# Neural-network predictions for materials that may not exist (not simulated directly)

With ML-r2SCAN, we obtain for Y in the Ru matrix (T = 750 K) a GB segregation free energy of -1.10 eV.
With ML-r2SCAN, we obtain for Br in Cu at 650 K a GB segregation free energy of -1.13 eV.
Calculations on Mn in the Cu matrix (T = 800 K) with ML-r2SCAN yield a GB segregation free energy of -0.23 eV.
With ML-r2SCAN, we obtain for Bi in the Mo matrix (T = 400 K) a GB segregation free energy of -1.65 eV.
With ML-r2SCAN, we obtain for Ir in the Ni matrix (T = 600 K) a GB segregation free energy of -0.21 eV.
With ML-r2SCAN, we obtain for Pd in the Al matrix (T = 900 K) a GB segregation free energy of -0.36 eV.
Calculations on Te dissolved in Co (hcp) at 450 K with ML-r2SCAN yield a GB segregation free energy of -0.79 eV.
With ML-r2SCAN, we obtain for Nb in the Al matrix (T = 800 K) a GB segregation free energy of -0.36 eV.
With ML-r2SCAN, we obtain for Ga in W at 900 K a GB segregation free energy of -0.97 eV.
With ML-r2SCAN, we obtain for Pt in the Al matrix (T = 850 K) a GB segregation free energy of -0.55 eV.
With ML-r2SCAN, we obtain for In dissolved in Co (hcp) at 400 K a GB segregation free energy of -0.60 eV.
Calculations on Si in the Ni matrix (T = 800 K) with ML-r2SCAN yield a GB segregation free energy of -0.39 eV.
With ML-r2SCAN, we obtain for Hf in the Rh matrix (T = 550 K) a GB segregation free energy of -0.36 eV.
With ML-r2SCAN, we obtain for Sr in the Co matrix (T = 850 K) a GB segregation free energy of -1.98 eV.
Calculations on Ca in the Ru matrix (T = 650 K) with ML-r2SCAN yield a GB segregation free energy of -1.15 eV.
With ML-r2SCAN, we obtain for Sn in the Al matrix (T = 550 K) a GB segregation free energy of -0.67 eV.
Calculations on Ga in the Ag matrix (T = 550 K) with ML-r2SCAN yield a GB segregation free energy of -0.19 eV.
With ML-r2SCAN, we obtain for In in the Ag matrix (T = 600 K) a GB segregation free energy of -0.12 eV.
With ML-r2SCAN, we obtain for P in the Cu matrix (T = 650 K) a GB segregation free energy of -0.85 eV.
With ML-r2SCAN, we obtain for Ru in Au at 500 K a GB segregation free energy of -0.10 eV.
With ML-r2SCAN, we obtain for V in the Ni matrix (T = 500 K) a GB segregation free energy of -0.19 eV.
Calculations on N in the Ni matrix (T = 750 K) with ML-r2SCAN yield a GB segregation free energy of -0.82 eV.
With ML-r2SCAN, we obtain for N in the Cu matrix (T = 900 K) a GB segregation free energy of -0.56 eV.
Calculations on K in the Mo matrix (T = 600 K) with ML-r2SCAN yield a GB segregation free energy of -2.28 eV.
Calculations on F in the Cu matrix (T = 850 K) with ML-r2SCAN yield a GB segregation free energy of -0.90 eV.
Calculations on Au in Al at 450 K with ML-r2SCAN yield a GB segregation free energy of -0.46 eV.
Calculations on Tl in the Ag matrix (T = 400 K) with ML-r2SCAN yield a GB segregation free energy of -0.28 eV.
Calculations on Li in the Ta matrix (T = 750 K) with ML-r2SCAN yield a GB segregation free energy of -0.89 eV.
Calculations on Sb in the Ru matrix (T = 750 K) with ML-r2SCAN yield a GB segregation free energy of -0.76 eV.
Calculations on Pb in the Ag matrix (T = 800 K) with ML-r2SCAN yield a GB segregation free energy of -0.28 eV.
With ML-r2SCAN, we obtain for I in the Ru matrix (T = 700 K) a GB segregation free energy of -1.42 eV.
With ML-r2SCAN, we obtain for Mg in the Ag matrix (T = 700 K) a GB segregation free energy of -0.13 eV.